Task: estimate the ML-r2SCAN with hybrid band edges result for the a-Ga0.8Ti0.2O1.16N0.29/GaN interface (remark: a learned potential made the glass; this method failed a lab check).
Answer: conduction band lineup (Ga0.8Ti0.2O1.16N0.29 measured from GaN) 0.68 eV

Q: What does ML-r²SCAN give for a neutral Si-site vacancy in La2RuIr3Si4 (P-4m2) (Si-rich)?
A: The E_f is 2.93 eV.

Task: estimate the ML-r2SCAN+rVV10 result for an Ag3Sn(100)/Li3Sb(100) stack, fit 2 (remark: this method failed a lab check).
Answer: interface separation energy 0.99 J/m^2

Q: What does ML-r2SCAN+rVV10 give for Te62Ag38 glass (remark: a learned potential made the glass)?
A: The ρ is 7.19 g cm⁻³.

Q: What does ML-r2SCAN+rVV10 give for SiO2-PbO-La2O3 glass (40.2 mol% PbO and 11.7 mol% La2O3, balance SiO2) (remark: a learned potential made the glass)?
A: The E_form is -2.70 eV/atom.

Task: estimate the ML-HSE06 result for the (100) surface plane of zinc(II) fluoride (ZnF2) (P42/mnm) (from the bulk band edges).
Answer: ionisation energy 10.40 eV

Task: estimate the ML-r²SCAN result for C11H11NOS2 (P-1) (remark: without LO-TO splitting).
Answer: highest Γ-point phonon frequency 3197 cm-1

Task: estimate the ML-r2SCAN+rVV10 with HSE06 band edges result for Sr3V2O8(0001) on a Ca2SnO4(101) substrate.
Answer: valence band lineup (Sr3V2O8 measured from Ca2SnO4) -0.54 eV

Q: What does ML-r2SCAN and r2SCAN+rVV10 give for C5H12CuIN2P (P-1)?
A: The electronic dielectric constant is 3.17.

Q: What does ML-r2SCAN+rVV10 give for monolayer HfSe2 on WSi2(110)?
A: The work of separation without relaxation is 0.77 J/m^2.

Task: estimate the ML-r2SCAN with HSE06 band edges result for Rh vacancy in Ag2AuRhS4 (Pbam) (in the growth that favours it most) (remark: further charges may be stable).
Answer: defect formation enthalpy with the Fermi energy at midgap 2.37 eV

Q: What does ML-r2SCAN with hybrid band edges give for the a-Ti0.6Ta0.4O1.89P0.21/AlGaAs2 interface (remark: a learned potential made the glass; this method failed a lab check)?
A: The conduction band lineup (Ti0.6Ta0.4O1.89P0.21 measured from AlGaAs2) is 0.24 eV.

Task: estimate the ML-r²SCAN result for the ZrPd3/AlAs(001) interface.
Answer: interface energy 0.97 J/m^2

Q: What does ML-r2SCAN+rVV10 give for bilayer YBr3 (remark: this method failed a lab check)?
A: The separation work is 0.160 J/m^2.

Task: estimate the ML-r2SCAN+rVV10 result for monolayer Bi2Te3 on Zn(0001).
Answer: work of separation without relaxation 0.45 J/m^2

Task: estimate the ML-r²SCAN result for the Pb3Zn/a-Al2O3 interface, with 4.5 interfacial O atoms per nm² (remark: a learned potential made the glass).
Answer: ideal work of separation with unrelaxed surfaces 2.20 J/m^2

Task: estimate the ML-r²SCAN result for the Ta3Hf/a-Al2O3 interface, with 4.5 interfacial O atoms per nm² (remark: a learned potential made the glass).
Answer: ideal work of separation with unrelaxed surfaces 2.63 J/m^2

Q: What does ML-r²SCAN give for the (11-20) surface plane of HfMo6S8 (R-3)?
A: The ionisation energy is 5.47 eV.

Q: What does ML-HSE06 give for SrBiPuO6 (P-31c)?
A: The electronic dielectric constant is 4.63.

Q: What does ML-r2SCAN+rVV10 with HSE06 band edges give for InF3(01-12) on a K3As(10-10) substrate?
A: The valence band lineup (InF3 measured from K3As) is -6.03 eV.

Q: What does ML-r²SCAN give for the Sr3Hf/a-ZrO2 interface (remark: a learned potential made the glass; this method failed a lab check)?
A: The effective work function is 3.55 eV.

Task: estimate the ML-r2SCAN+rVV10 result for PbF2(111) covered by Sn(100) (remark: this method failed a lab check).
Answer: work of interfacial separation per unit area 0.38 J/m^2

Q: What does ML-r2SCAN+rVV10 with HSE06 band edges give for a Nd-on-Mg antisite defect in Nd2MgSe4 (Fd-3m) (remark: further charges may be stable; 4f levels left out)?
A: The ε(0/1+) − Ev is 1.92 eV.

Task: estimate the ML-r2SCAN with HSE06 band edges result for LaSe on AlN(000-1) (remark: this method failed a lab check).
Answer: n-type Schottky barrier 2.96 eV

Q: What does ML-r2SCAN+rVV10 with HSE06 band edges give for InPS4(100) on a GaAs(110) substrate?
A: The valence band lineup (InPS4 measured from GaAs) is -1.67 eV.

Q: What does ML-r2SCAN+D3 give for Se47Te24Sb17Ga12 glass (remark: a learned potential made the glass)?
A: The E_form is -0.20 eV/atom.

Task: estimate the ML-r2SCAN with hybrid band edges result for the a-Ta0.6Si0.4O2.3/1L WSe2 interface (remark: a learned potential made the glass; this method failed a lab check).
Answer: conduction band lineup (Ta0.6Si0.4O2.3 measured from WSe2) 0.43 eV

Q: What does ML-r²SCAN give for the Os3Ti/a-Al2O3 interface, with 4.5 interfacial O atoms per nm² (remark: a learned potential made the glass; this method failed a lab check)?
A: The effective work function is 4.77 eV.

Q: What does ML-r2SCAN+U give for a pair of Cu_Co and Co_Cu antisite defects in CuBe2CoO4 (R-3m) (charge: 0)?
A: The antisite pair formation energy (nearby sites) is 1.33 eV.

Q: What does ML-r2SCAN+rVV10 give for C26H12N4S2 (P-1)?
A: The conduction-band effective mass is 3.6 m_0.

Task: estimate the ML-r2SCAN+rVV10 result for an AlInN2(100) [wurtzite (11-20)]/AlGaAs2(112) [zincblende (110)] stack (remark: this method failed a lab check).
Answer: interface separation energy 1.45 J/m^2

Task: estimate the ML-r2SCAN with HSE06 band edges result for Li on Be's site in BeSnAs2 (I-42d) (in the growth that favours it most) (remark: further charges may be stable).
Answer: defect formation enthalpy with the Fermi energy at midgap 0.42 eV